Estimates, from a fitted model

The room-temperature ML-estimated c lattice parameter in hexagonal NaGeAs (P63mc) is 11.0 ångströms.